Surrogate-model predictions

surrogate r²SCAN+rVV10 predicts that MoC(10-10) on top of Nb3Au(100) has a work of separation of 4.63 J/m².
surrogate r²SCAN+rVV10 predicts that P6/mmm MgB2(10-11) on P-3c1 Mg4Nb2O9(0001) (remark: this method failed a lab check: work of separation) has a work of separation of 1.07 J/m².
surrogate r²SCAN+rVV10 gives a Ru(0001) coating on MoB2(10−14) (rhombohedral MoB2 type) (remark: this method has passed no lab check, and failed one on pairs that react) a work of separation of 4.28 J/m².
surrogate r²SCAN+rVV10 predicts that YSi(111) on top of ScPd3(100) has a work of separation of 3.27 J/m².